Rough figures, taken from calculations and perturbed at random.

The (−/2−) defect level below the bottom of the conduction band obtained with approximate hybrid DFT (HSE06) for Cu on Ga's site next to Si on As's site in zinc-blende GaAs (F-43m) (remark: Cu_Ga–Si_As can rearrange into a lower defect) is about 0.15 eV.
The entry for B-doped a-Ti0.50Si0.50/Si contact sample 14 (dopant on Si site 4, layer 2, coordination: 3 Ti + 3 Si) records the approximate HSE06 (Ansatz, unrelaxed) segregation energy relative to the bulk as -0.97 eV.
In the approximate DFT (r2SCAN) description of In in place of Ge or Si at the interface of Si0.5Ge0.5 on Si(110) (0.6×10¹⁴ per cm²) (remark: the alloy is an ordered stand-in), the interfacial segregation energy relative to bulk Si0.5Ge0.5 is about 0.04 eV.
The approximate DFT (r2SCAN) interfacial segregation energy relative to bulk GaAs for the Zn-on-Al or Zn-on-Ga substitutional defect at the interface of Al0.5Ga0.5As on (001) GaAs (1.56×10¹⁴ cm⁻²) is 0.03 eV.
The predicted (0/−) defect level above the top of the valence band for N on As's site next to Sn on Ga's site in zinc-blende GaAs (F-43m), using approximate hybrid DFT (HSE06), is about 1.04 eV.
The table lists the approximate DFT (r2SCAN) energy of the lowest-lying structure found with net charge 0 and pair distance 5.67 Å, referenced to the closest pair for a defect pair of a chlorine-for-selenium substitution and a nitrogen-for-selenium substitution in ZnSe as -0.10 eV.
What does approximate r2SCAN+rVV10 give for the work of interfacial separation of PtSe2(0001) grown on CdP2(100) (remark: this method failed a lab check: work of separation)? 0.6 J/m2.
Applied to C on N's site next to S on N's site in BN (F-43m), approximate hybrid DFT (HSE06) gives the (+/0) defect level above the top of the valence band as 0.3 eV.
The approximate HSE06 (VASP, unrelaxed, k points: 2, spin orbit: False) prediction for the segregation energy relative to the bulk of Sb for Si in the film (site 1, with 1 Ti and 3 Si as neighbours) at a contact of amorphous Ti0.50Si0.50 on Si, sample 4 is about -0.95 eV.
Note that the approximate hybrid DFT (HSE06) (+/0) defect level below the bottom of the conduction band for a defect pair of a fluorine-for-oxygen substitution and a nitrogen-for-oxygen substitution in ferroelectric orthorhombic HfO2 is about 4.1 eV.
With approximate DFT (r2SCAN), the energy of the lowest-lying structure found with net charge 0 and pair distance 2.95 Å, referenced to the closest pair for a defect pair of silicon at a substitutional site and silicon at a substitutional site in cubic diamond (C) is about -3.45 eV.
For interstitial nitrogen (N(i)) diffusion in rhombohedral LiTaO3 (R3c, charge state +3), approximate hybrid DFT (HSE06) gives the barrier to migration along the (0 0 1) plane as 0.76 eV.
Modelling a defect pair of a boron-for-gallium substitution and an arsenic vacancy in GaAs (remark: the host may rearrange around B_Ga–v_As(-1); B_Ga–v_As can rearrange into a lower defect; v_As can rearrange into a lower defect) with approximate hybrid DFT (HSE06), one finds that the association energy (B(Ga)^{0} + V(As)^{-} → (B(Ga)–V(As))^{-}, positive if bound) is about 0.04 eV.
